Rough figures, taken from calculations and perturbed at random.

Approximate HSE06 predicts the association energy (positive means attraction) for neutral defects for an aluminum substitutional on yttrium neighboring a zirconium substitutional on yttrium in cubic yttrium oxide (#206) to be 0.62 eV.
The approximate HSE06 functional places the metastable E_CBM - E(-1/-2) for a nitrogen substitutional on oxygen neighboring copper in an interstitial position in low quartz (silica) (remark: the host may rearrange around N_O–Cu_i(-2)) at about 1.91 eV.
Within approximate r2SCAN, the 3D migration barrier for diffusion of interstitial vanadium in rhombohedral yttrium oxyfluoride (#166, doubly positive, unpaired electrons: 3) (remark: r2SCAN's barrier changed by +0.32 eV from the smaller supercell to the larger, so it may not be converged in the cell's size; In r2SCAN the search met a form with two or more host atoms on other elements' sites, 3.3 eV under the path's top) comes to 4.41 eV.
The approximate HSE06 value of the association energy (positive means attraction) for Fermi level at the conduction band minimum for oxygen in an interstitial position neighboring oxygen in an interstitial position in 4H-silicon carbide is about 0.52 eV.
In the approximate HSE06 description of Bi migration by the vacancy mechanism in SiC (P63mc, 4H, on Si's site, paired with a vacancy of Si, charge -2, unpaired electrons: 1), the Em in the (0 0 1) plane is 3.8 eV.
Based on approximate HSE06 + spin-orbit coupling, the electron barrier from In0.75Al0.25As0.8125P0.1875 into InP for In0.75Al0.25As0.8125P0.1875/InP on InP(001) is estimated at 0.08 eV.
Here the change in electron Schottky barrier height for sample 10 of silicon contacted by amorphous Ti0.50Si0.50 with the Si atom at site 2 of plane 1 (adjacent to 2 Ti and 2 Si) replaced by Se is given by approximate r2SCAN (VASP, relaxed) as -0.26 eV.
The approximate PBE0 prediction for the association energy (positive means attraction) for Mg_Si^-2 + Sn_Si^0 -> (Mg_Si–Sn_Si)^-2 of a magnesium substitutional on silicon neighboring a tin substitutional on silicon in quartz (silica) (#154) is 0.1 eV.
In approximate r2SCAN, the energy required to form a vacancy associated with vacancy-assisted diffusion of substitutional silver on ruthenium sites in hcp ruthenium (#194) is 2.87 eV.
The approximate r2SCAN with HSE06 band edges electron injection barrier for GaN(000-1) covered by Co2Si (remark: this method failed its lab check) is about 0.6 eV.
The approximate r2SCAN data give the E(+1/0) - E_VBM for a lanthanum substitutional on calcium neighboring interstitial fluorine in fluorite calcium fluoride as -0.41 eV.
For a carbon substitutional on sulfur neighboring a nitrogen substitutional on sulfur in 2H-molybdenum disulfide (remark: C_S–N_S(-3) has its parts in two layers; at or just beyond a band edge in HSE06), the E_CBM - E(-1/-3) at the approximate HSE06 level of theory is 0.0 eV.
With exchange and correlation described by approximate HSE06, the association energy (positive means attraction) for B_Si^-1 + Va_O^0 -> (B_Si–Va_O)^-1 for a boron substitutional on silicon neighboring a vacant oxygen site in sinoite (disilicon dinitride oxide) is 0.6 eV.
In the approximate HSE06 + spin-orbit coupling description of the In0.0625Ga0.9375As0.75P0.25/GaAsP (P content 6.25%) interface, (001) orientation, at the in-plane lattice constant of GaAs, the electron barrier from In0.0625Ga0.9375As0.75P0.25 into GaAs0.9375P0.0625 is -0.09 eV.
